Compound, Space group, Method, Mean electron mass [m_e]
C₁₄H₁₁LiO₄, P-1, ML-r2SCAN+rVV10, 6.7
BeTiWO₆, Ibam, ML-r2SCAN+U, 2.19
Rb₃In₂NpSe₆, C2/m, ML-r2SCAN+rVV10, 0.40
Ca₆CCl₁₂, P1, ML-r2SCAN+U, 10.0
HgGaAlTe₂Se₂, C2, ML-r2SCAN+rVV10, 0.184
CaSn₄Te₅, I4/mmm, ML-r2SCAN+rVV10, 0.181
MgMn₂V₂O₈, Amm2, "ML-HSE06 with spin-orbit coupling where it matters, over all directions", 4.4
C10H9VN4Zn, P-1, ML-r2SCAN+rVV10, 11.7
Rb3YSc2Te6, C2/m, ML-r2SCAN+rVV10, 0.69
C₆H₁₅F₄NbS, P4/m, ML-r2SCAN+rVV10, 22.0
LiAc₃Ti₂O₉, P-3m1, ML-r2SCAN+U, 1.42
CsGd(SeO4)2, C2/m, ML-r2SCAN, 0.79
SrAg₂SiSe₃O, P1, ML-r2SCAN+rVV10, 0.246
ZnAuGaS₃, P1, "ML-HSE06 with spin-orbit coupling where it matters, over all directions", 0.256
C₃₀F₂₂N₈O₂, P-1, ML-r2SCAN+rVV10, 5.4
C9H9ClO, Fdd2, ML-r2SCAN, 5.3